To the reader: each result here is what a machine-learned model estimates the named functional would give, not a calculation or measurement. Some random noise has been added.

Q: What is the ML-predicted r2SCAN+rVV10 work of separation for the Pt (111)/B-terminated TiB2 (0001) (aluminium diboride type) boundary decorated with 9.0e14 P atoms per square centimetre (remark: this method has passed no lab check, and failed one on pairs that react)? A: 2.23 J/m^2.
Here the relaxed separation work (lower of the values for leaving the impurity on the film or on the substrate) for the interface between W (110) and LaScO3 (100) (orthorhombic perovskite type) containing 1.3e15 atoms/cm² of Cl (remark: this method failed a lab check: a work of adhesion's change between two substrates) is given by ML-predicted r2SCAN+rVV10 as about 1.2 J/m^2.
ML-predicted HSE06 hybrid DFT pair binding energy (isolated defects minus complex) for neutral defects for substitutional bismuth on the nitrogen site paired with the copper interstitial in h-BN: 0.3 eV.
The short answer is that the ML-predicted r2SCAN meta-GGA work of separation (relaxed separated slabs minus the joined interface, per unit area, with the impurity on its preferred side) for the Ir (111)/B-terminated TiB2 (0001) (aluminium diboride type) stack with Mn at 0.44 monolayer coverage between the layers (remark: not checked against measurements) is about 3.6 J/m^2.
ML-predicted r2SCAN meta-GGA | an extra Fe atom between lattice sites where Nb meets Si (100) (remark: an idealized interface) | segregation energy per dopant atom | -2.4 eV
Question: For a single Cu interstitial where HfSi2 meets Ge (110) (remark: an idealized interface), what is the segregation energy (energy change on moving the dopant from inside the semiconductor to its most stable interface site) in ML-predicted r2SCAN meta-GGA? Answer: -1.7 eV.
Method: ML-predicted r2SCAN meta-GGA; property: dopant segregation energy (best interface site relative to the semiconductor interior, negative if the interface is preferred); structure: the Zr5Si3/Ge (110) heterointerface hosting the Te-on-Ge substitution (remark: an idealized interface); value: about -2.3 eV.
Question: For a zirconium-on-titanium substitution paired with a germanium-on-strontium substitution in tetragonal strontium titanium oxide (I4/mcm, no. 140), what is the binding energy (positive if they attract) (between neutral defects) in ML-predicted HSE06 hybrid DFT? Answer: about 0.79 eV.
For a film of Ir (111) on GeO2 (0001) (quartz structure) with 0.85 ML of F at the interface (remark: not checked against measurements), the relaxed separation energy per unit area expected from ML-predicted r2SCAN meta-GGA is about 0.1 J/m^2.
The binding energy of the complex for neutral pair from neutral constituents (energy cost of separating the pair) obtained with ML-predicted HSE06 hybrid DFT for a complex of a Cd dopant on a Ge site and a Cr dopant on a Ge site (CdGe–CrGe) in zinc-blende SiGe (ordered alloy) is 0.5 eV.
Using ML-predicted HSE06 hybrid DFT, we find that the complex binding energy (neutral defects, positive = bound) for a vacancy of Be next to Zr on Be's site in wurtzite BeO (P63mc) is 8.1 eV.
